In0.5Ga0.5P/Hg0.25Mg0.75S on Si0.25Ge0.75(001) by ML-HSE06 with spin–orbit coupling (remark: this method failed a lab check) -> conduction band lineup (second layer measured from the first layer) -0.34 eV
interface of In0.3125Al0.6875P with GaP, strained to AlAs0.625Sb0.375 (110) by ML-HSE06 with spin–orbit coupling (remark: this method failed a lab check) -> conduction band lineup (second layer measured from the first layer) -0.24 eV
interface of In0.25Al0.75As0.875Sb0.125 with AlAs0.75Sb0.25, strained to In0.25Al0.75As (001) by ML-HSE06 with spin–orbit coupling (remark: this method failed a lab check) -> conduction band lineup (second layer measured from the first layer) -0.12 eV
interface of In0.0625Ga0.9375As0.8125P0.1875 with Al0.125Ga0.875As, strained to Hg0.375Zn0.625Se (001) by ML-HSE06 with spin–orbit coupling (remark: this method failed a lab check) -> conduction band lineup (second layer measured from the first layer) 0.06 eV
interface of In0.4375Al0.5625Sb with Al0.4375Ga0.5625As0.0625Sb0.9375, strained to AlSb (001) by ML-HSE06 with spin–orbit coupling (remark: this method failed a lab check) -> conduction band lineup (second layer measured from the first layer) -0.19 eV
interface of Zn0.375Cd0.625Se with Al0.3125Ga0.6875As0.625Sb0.375, strained to InP (001) by ML-HSE06 with spin–orbit coupling (remark: this method failed a lab check) -> conduction band lineup (second layer measured from the first layer) 0.57 eV
interface of AlSb with MgS0.25Se0.4375Te0.3125, strained to InP (001) by ML-HSE06 with spin–orbit coupling (remark: this method failed a lab check) -> conduction band lineup (second layer measured from the first layer) -0.04 eV
interface of InAs0.8125P0.1875 with In0.75Al0.25As, strained to InP (001) by ML-HSE06 with spin–orbit coupling (remark: this method failed a lab check) -> conduction band lineup (second layer measured from the first layer) 0.27 eV
In0.25Ga0.75As0.25P0.75/Si0.90625Ge0.09375 on Si0.75Ge0.25(001) by ML-HSE06 with spin–orbit coupling (remark: this method failed a lab check) -> conduction band lineup (second layer measured from the first layer) -0.49 eV
In0.375Ga0.625As0.8125Sb0.1875/Hg0.125Zn0.875Se0.3125Te0.6875 on InP(001) by ML-HSE06 with spin–orbit coupling (remark: this method failed a lab check) -> conduction band lineup (second layer measured from the first layer) 0.72 eV
interface of In0.5625Al0.25Ga0.1875As with In0.375Al0.625As0.8125Sb0.1875, strained to AlSb (001) by ML-HSE06 with spin–orbit coupling (remark: this method failed a lab check) -> conduction band lineup (second layer measured from the first layer) 0.47 eV
In0.1875Al0.8125As/Si on GaAs(001) by ML-HSE06 with spin–orbit coupling (remark: this method failed a lab check) -> conduction band lineup (second layer measured from the first layer) -0.70 eV
interface of AlAs0.8125Sb0.1875 with ZnSe0.6875Te0.3125, strained to Zn0.875Cd0.125Se (001) by ML-HSE06 with spin–orbit coupling (remark: this method failed a lab check) -> conduction band lineup (second layer measured from the first layer) 0.00 eV
interface of GaSb with GaAs0.5Sb0.5, strained to GaSb (001) by ML-HSE06 with spin–orbit coupling (remark: this method failed a lab check) -> conduction band lineup (second layer measured from the first layer) -0.44 eV
interface of InAs with In0.125Al0.5Ga0.375As0.25Sb0.75, strained to In0.75Al0.25Sb (001) by ML-HSE06 with spin–orbit coupling (remark: this method failed a lab check) -> conduction band lineup (second layer measured from the first layer) 0.95 eV
ZnS0.25Te0.75/ZnSe0.75Te0.25 on ZnS0.3125Te0.6875(001) by ML-HSE06 with spin–orbit coupling (remark: this method failed a lab check) -> conduction band lineup (second layer measured from the first layer) -0.31 eV